Please note that all values here are machine-learned estimates of the indicated method's results, not actual calculations or measurements. Some random noise has been added.

The complex binding energy for neutral pair from neutral constituents (> 0 is attractive) that surrogate HSE06 assigns to a titanium interstitial adjacent to gallium-site hafnium in GaP (gallium phosphide) is 0.7 eV.
With surrogate HSE06, the capture energy (drop in energy on adding one neutral interstitial to the neutral cluster) for a monovacancy with three S substituted in its first shell in Ge (germanium) with a single oxygen interstitial attached is about 1.14 eV.
Surrogate r2SCAN puts the energy of segregation (dopant at the optimal interface site minus dopant in the semiconductor) for a single gold interstitial at the Si(100) face beneath a layer of Lu5Si3 (remark: an idealized interface) at -2.90 eV.
For a vacancy with one Sb and one Ga on neighbouring lattice sites in diamond-cubic germanium (Fd-3m) (remark: all defects neutral), the overall binding energy at the surrogate HSE06 level of theory is 2.3 eV.
In surrogate r2SCAN+rVV10, the work of separation (relaxed, with the impurity staying on whichever surface gives the lower energy) associated with the Ta(110)/HfC(001) boundary decorated with hydrogen impurities at 1.1e15 cm⁻² (remark: this method has passed no lab check, and failed one on pairs that react) is 2.2 J m-2.
[surrogate r2SCAN] The interface segregation energy (referenced to the dopant inside the semiconductor, negative if the best interface site attracts it) for bismuth on a host lattice site at the interface of TaGe2 (CrSi2 type) on Ge(111) (remark: an idealized interface) is about -1.7 eV.
For a system consisting of the zinc–bromine complex (Zn_i–Br_S) in molybdenite (molybdenum(IV) sulfide) (P63/mmc), the surrogate HSE06 binding energy of the complex (neutral pair from neutral constituents, energy released on pairing) is 0.8 eV.
For the binding energy Eb (positive = bound) for neutral defects for the complex formed by substitutional Re on the Ga site and Ta in an interstitial position (Re_Ga–Ta_i) in zincblende GaAs (F-43m), the surrogate HSE06 value is about 2.0 eV.
Surrogate r2SCAN | Tl (hcp) on Ge(100) with antimony on a host lattice site at the interface (remark: an idealized interface) | interface segregation energy (lowest-energy interface site minus semiconductor bulk site) | -1.6 eV
Note on Bi on Ge's site next to Mg on Ge's site in zinc-blende SiGe (F-43m, an ordered alloy): binding energy (positive if they attract) (between neutral defects) with surrogate HSE06 is 1.32 eV.
Applied to a defect pair in 1L-MoS2 with a single copper adatom next to silver at a site normally held by Mo (remark: all defects neutral), surrogate HSE06 gives the defect-defect binding energy as 2.34 eV.
Q: What is the surrogate HSE06 binding energy (positive if they attract) (between neutral defects) for Ba on Si's site next to interstitial Cu in zinc-blende SiGe (F-43m, an ordered alloy)? A: 2.1 eV.
Based on surrogate HSE06, the binding energy of the complex for neutral defects (> 0 is attractive) for Bi on Se's site next to Ge on W's site in 2H-WSe2 (P63/mmc) is estimated at 0.58 eV.
